{"compound": "Al0.25Ga0.75As/In0.4375Ga0.5625As0.4375P0.5625 on In0.625Ga0.375P(001)", "method": "ML-HSE06 + SOC", "remark": "this method failed a lab check", "conduction band offset Ec(In0.4375Ga0.5625As0.4375P0.5625) − Ec(Al0.25Ga0.75As) [eV]": -0.19}
{"compound": "AlBePd2", "space_group": "Fm-3m, cubic", "system": "(110) face", "method": "ML-RPBE", "CO adsorption energy (RPBE) [eV]": -0.73}
{"compound": "Ag2S4Sr3", "space_group": "P63mc, hexagonal", "method": "ML-DFT-HSE06", "electronic dielectric constant": 5.14}
{"compound": "C5Cr9Mn9SiV4", "space_group": "P1, triclinic", "method": "ML-DFT-r2SCAN", "estimated Eg [eV]": 0.00}
{"compound": "C4Li", "space_group": "R-3m, rhombohedral", "method": "ML-DFT-r2SCAN", "shear modulus G [GPa]": 90}
{"compound": "VSi2/4H-SiC (000-1) metal-semiconductor junction", "method": "ML-r2SCAN with HSE06 band edges", "remark": "this method failed a lab check", "n-type SBH [eV]": 1.56}
{"compound": "MgHf3Zn4", "space_group": "Pmmm", "method": "ML-DFT-r2SCAN", "plasma frequency [eV]": 3.21}
{"compound": "F4LiNa", "space_group": "C2/c, monoclinic", "method": "ML-DFT-r2SCAN", "electron band mass [m_0]": 4.5}
{"compound": "Hf2CuGa3", "space_group": "P63/mmc", "method": "ML-DFT-r2SCAN", "shear modulus G [GPa]": 85}
{"compound": "MnPS4 homobilayer", "method": "ML-r2SCAN+rVV10", "remark": "this method failed a lab check", "separation energy per unit area [J/m²]": 0.256}
{"compound": "As (01-12)/ML SnSe junction", "method": "ML-r2SCAN+rVV10", "work per unit area to rigidly separate the interface [J/m²]": 0.44}
{"compound": "AlAs2Fr2Li", "space_group": "P-4m2, tetragonal", "system": "(001) face", "method": "ML-r2SCAN+rVV10", "ionization potential (IP) [eV]": 1.31}
{"compound": "O4SrY2", "space_group": "Cmcm, orthorhombic", "system": "Nd(Y), at the allowed chemical potentials that minimize its formation energy", "method": "ML-r2SCAN with HSE06 band edges", "remark": "further charges may be stable", "energy of defect formation with the Fermi level at the gap centre [eV]": 0.22}
{"compound": "Au8Ir4PtSi3Sr8", "space_group": "P63/mmc, hexagonal", "method": "ML-DFT-r2SCAN", "estimated Eg [eV]": 0.00}
{"compound": "Mo/HfSiO4 stack, with 4.5 O/nm² at the interface", "method": "ML-DFT-r2SCAN", "remark": "a learned potential made the glass", "unrelaxed Wad [J/m²]": 1.52}
{"compound": "CaCdO2", "space_group": "Pna21, orthorhombic", "system": "O(i)", "method": "ML-r2SCAN with HSE06 band edges", "remark": "further charges may be stable", "(0/1-) level relative to the valence band maximum [eV]": 2.12}